ML estimates for known or invented materials.

Nb42 Np2 Pa1 S22 (130) [No. 71] was studied in ML-RPBE, where its E_ads(O) from RPBE equals -2.32 eV.
Within an ML model of the study of adsorption in HSE06+D4 (starting from r2SCAN's structures), Al1 Cs1 S1 Te1 (111̄) [No. 9] is found to have a HSE06+D4 adsorption energy of hydrogen of 0.85 eV.
Cu1 Fe9 Mg2 Sn6 (101̄4) [No. 166] was studied in ML-RPBE, where its E_ads(H) from RPBE equals -0.56 eV.
Within an ML model of the study of adsorption in HSE06 (starting from r2SCAN's structures), Y1 Zn1 (111) [No. 221] is found to have an adsorption energy E_ads of O at the HSE06 level of -2.80 eV.